RaB2O4 (space group R-3, No. 148), at 300 kelvin by ML-r2SCAN meta-GGA → thermal-conductivity-weighted median phonon lifetime 8.1 ps
BiBS3 (space group Pma2, No. 28), at 300 kelvin by ML-r2SCAN meta-GGA → thermal-conductivity-weighted median phonon lifetime 11.8 ps
HfOSe (space group P213, No. 198), at 300 kelvin by ML-r2SCAN meta-GGA → thermal-conductivity-weighted median phonon lifetime 18.4 ps
BaPF7 (space group P21/c, No. 14), at 300 kelvin by ML-r2SCAN meta-GGA → thermal-conductivity-weighted median phonon lifetime 2.57 ps
SnP2Se6 (space group R3, No. 146), at 300 kelvin by ML-r2SCAN+rVV10 → thermal-conductivity-weighted median phonon lifetime 21.2 ps
calcium gallate (space group Imma, No. 74), at 300 kelvin by ML-r2SCAN meta-GGA → thermal-conductivity-weighted median phonon lifetime 11.0 ps
tungsten pentoxide (space group Pmmn, No. 59), at 300 kelvin by ML-r2SCAN+U+rVV10 → thermal-conductivity-weighted median phonon lifetime 10.1 ps
MnTeO4 (space group Imma), at 300 K by ML-r2SCAN+U → thermal-conductivity-weighted median phonon lifetime 12.9 ps
Mg2Al2Te4S (space group P-3m1, No. 164), at 300 kelvin by ML-r2SCAN+rVV10 → thermal-conductivity-weighted median phonon lifetime 10.0 ps
LuTlCr5AgS10 (space group I-42d, No. 122), at 300 kelvin by ML-r2SCAN meta-GGA → thermal-conductivity-weighted median phonon lifetime 6.4 ps
Y6NiO12 (space group R-3), at 300 K by ML-r2SCAN meta-GGA → thermal-conductivity-weighted median phonon lifetime 8.5 ps
Sr9TeSe2O18 (space group C2/c, No. 15), at 300 kelvin by ML-r2SCAN+U → thermal-conductivity-weighted median phonon lifetime 4.2 ps
LiBa2AlS4 (space group P21/m, No. 11), at 300 kelvin by ML-r2SCAN+rVV10 → thermal-conductivity-weighted median phonon lifetime 5.2 ps
Ra2NbO(PO4)2 (space group C2/c), at 300 K by ML-r2SCAN+U → thermal-conductivity-weighted median phonon lifetime 4.5 ps
GaAlSb2 (space group P-4m2, No. 115), at 300 kelvin by ML-r2SCAN+rVV10 → thermal-conductivity-weighted median phonon lifetime 209 ps
Rb3NbSe4 (space group P1, No. 1), at 300 kelvin by ML-r2SCAN+rVV10 → thermal-conductivity-weighted median phonon lifetime 3.40 ps